Estimated by a model fitted to DFT

Q: What does ML-estimated r²SCAN+rVV10 give for bcc W (100) deposited on Fe₃Al₂Si₄ (010)?
A: The separation work is 4.84 J m-2.

Q: What does ML-estimated r²SCAN+rVV10 give for Ca₂Si (011) deposited on Ba₂NF (0001)?
A: The separation work is 0.8 J m-2.

Task: estimate the ML-estimated r²SCAN+rVV10 result for P42/mnm TiO2(110) on Fm-3m CeO2(111).
Answer: separation work 1.05 J m-2

Q: What does ML-estimated r²SCAN+rVV10 give for Cmce Ga(001) on Fm-3m Au(100)?
A: The separation work is 1.97 J m-2.

Task: estimate the ML-estimated r²SCAN+rVV10 result for Pt (111) deposited on NbTe₄ (110).
Answer: separation work 1.62 J m-2

Q: What does ML-estimated r²SCAN+rVV10 give for cubic TaN (100) deposited on NdS (100)?
A: The separation work is 1.25 J m-2.

Q: What does ML-estimated r²SCAN+rVV10 give for BaNiF₆ (112̄0) deposited on CuAlS₂ (101)?
A: The separation work is 0.77 J m-2.

Task: estimate the ML-estimated r²SCAN+rVV10 result for TiSb₂ (112) deposited on NdMg₂ (111).
Answer: separation work 2.17 J m-2

Task: estimate the ML-estimated r²SCAN+rVV10 result for ZrGe₂ (010) deposited on ScSe (100).
Answer: separation work 2.69 J m-2

Task: estimate the ML-estimated r²SCAN+rVV10 result for W₂B (101) deposited on NbPd₃ (001).
Answer: separation work 5.3 J m-2

Q: What does ML-estimated r²SCAN+rVV10 give for Pb₂ZrTiO₆ (110) [perovskite (100)] deposited on SrZn₂As₂ (101̄1)?
A: The separation work is 1.14 J m-2.

Q: What does ML-estimated r²SCAN+rVV10 give for P-3m1 NiTe2(0001) on F-43m AlAs(111)B (remark: this method failed a lab check: work of separation)?
A: The separation work is 0.79 J m-2.